Estimated by a model fitted to DFT

Formula, Method, Remark, Work of interfacial separation [J/m^2]
Cmcm HfSi₂(010)/Pm3̄m Ti₃InN(100), ML-estimated r2SCAN+rVV10, -, 3.76
Pm-3n Nb3Ge(110) on Ia-3 In2O3(110), ML-estimated r2SCAN+rVV10, this method failed a lab check: work of separation, 3.73
P3̄1m Ta₂N(0001)/P6₃/mmc Mo₂GaC(0001), ML-estimated r2SCAN+rVV10, -, 6.6
P2₁/c MoO₂(101̄)/C2/c SnNb₂O₆(100), ML-estimated r2SCAN+rVV10, this method failed a lab check: work of separation, 0.53
Pm3̄m TmIn₃(100)/Fm3̄m NbN(100), ML-estimated r2SCAN+rVV10, -, 2.09
I4/m Nb5Se4(110) on P4/mbm Hf3Si2(100), ML-estimated r2SCAN+rVV10, -, 1.97
Fm-3m TaC(100) on Fm-3m PbS(100), ML-estimated r2SCAN+rVV10, this method failed a lab check: work of separation, 0.83
Pm-3n Nb3Sn(111) on P4/mmm NbIr(100), ML-estimated r2SCAN+rVV10, -, 5.13